A fitted model's guesses (not calculations):

AlLaSiZn$_2$ (P1) / ML-r2SCAN / reflectance (650 nm): 56.0 %
O$_6$RhSc$_3$ (P$\bar{1}$) / ML-r2SCAN / minimum lattice thermal conductivity: 1.74 W/(m K)
MgHg3Se4 (P-43m), La on Hg's site / ML-r²SCAN+rVV10 with HSE06 band edges (remark: further charges may be stable) / transition level below conduction band (+1/0): 0.00 eV
Bi$_2$Gd$_2$Pt$_4$Re (P$\bar{1}$) / ML-r2SCAN / transverse sound speed: 1.53 km/s